This document contains no calculations or measurements, only machine-learned estimates of what each named method would give. Some random noise has been added.

The full dissociation energy (cost of separating the cluster into a vacancy and individual dopants, all neutral) that ML-estimated HSE06 hybrid DFT assigns to a complex of one vacancy and three C and one N on adjoining lattice sites in diamond cubic silicon is 4.0 eV.
For reference, the ML-estimated HSE06 hybrid DFT neutral-interstitial binding energy for the dopant-decorated vacancy Sb3V in α-germanium after capturing interstitial F is 1.2 eV.
For the Crᵢ–H_Si complex in zinc-blende SiGe (ordered alloy structure), the binding energy (positive if they attract) (between neutral defects) at the ML-estimated HSE06 hybrid DFT level of theory is about 2.2 eV.
For Zn at an interstitial site trapped by a complex of one vacancy and three Zn on adjoining lattice sites in Si, ML-estimated HSE06 hybrid DFT gives the incremental binding energy (separate cluster and interstitial minus the combined complex, all neutral) as 3.12 eV.
Checked the ML-estimated HSE06 hybrid DFT overall binding energy for a monovacancy with one Zn and one Bi substituted in its first shell in diamond-cubic Ge (Fd-3m) (remark: all defects neutral) and got 2.6 eV.
Note on the Zr_i defect attached to a single S4V defect in diamond cubic Si (remark: all defects neutral): interstitial-to-cluster binding energy with ML-estimated HSE06 hybrid DFT is 1.88 eV.
The binding energy of the complex (neutral pair from neutral constituents, energy released on pairing) obtained with ML-estimated HSE06 hybrid DFT for Naᵢ-O_Si in Si-I is 1.7 eV.
With exchange and correlation described by ML-estimated HSE06 hybrid DFT, the trap binding energy (last interstitial only, all species neutral, positive if trapped) for a cluster of two Be substituted next to a vacancy in diamond-cubic Ge (Fd-3m) after capturing interstitial W is 2.6 eV.
Checked the ML-estimated HSE06 hybrid DFT association energy for neutral pair from neutral constituents (energy released on pairing) for Al on Si's site next to Zr on Si's site in diamond cubic Si (Fd-3m) and got 0.4 eV.
For the iron-ruthenium pair (Fe_Si–Ru_Si) in zinc-blende SiGe (ordered alloy), the ML-estimated HSE06 hybrid DFT binding energy (positive if they attract) (between neutral defects) is 0.59 eV.
The value we adopt for the ML-estimated HSE06 hybrid DFT complex binding energy for neutral defects (positive = bound) of Ca on Si's site next to interstitial Sc in diamond cubic Si (Fd-3m) is 2.8 eV.
For a system consisting of a complex of substitutional Te and substitutional Al in Si, the ML-estimated HSE06 hybrid DFT binding energy (positive if they attract) (between neutral defects) is 2.3 eV.
For a Ta_{Ge}-Co_{i} pair in diamond-cubic germanium (Fd-3m, No. 227), the ML-estimated HSE06 hybrid DFT binding energy (energy cost of separating the pair) for neutral defects is 1.72 eV.
System: a vacancy whose nearest neighbours include one Se and three Sn in Si-I (remark: all defects neutral); functional: ML-estimated HSE06 hybrid DFT; overall binding energy: 5.3 eV.
The short answer is that the ML-estimated HSE06 hybrid DFT interstitial-to-cluster binding energy for an extra Cl atom between lattice sites bound to a vacancy with four B on neighbouring lattice sites in diamond-cubic germanium (Fd-3m, #227) (remark: all defects neutral) is 4.9 eV.
In the ML-estimated HSE06 hybrid DFT description of the Ru interstitial trapped by a vacancy whose nearest neighbours include two C in Ge (remark: all defects neutral), the interstitial-to-cluster binding energy is 4.2 eV.
ML-estimated HSE06 hybrid DFT puts the interstitial-to-cluster binding energy for an extra H atom between lattice sites trapped by the Mg4V complex in diamond cubic Si (Fd3̄m) (remark: all defects neutral) at about 2.7 eV.
Q: What is the ML-estimated HSE06 hybrid DFT complex binding energy (positive if bound) for neutral defects for the molybdenum-scandium pair (Mo_i–Sc_i) in silicon (Si)? A: 1.5 eV.
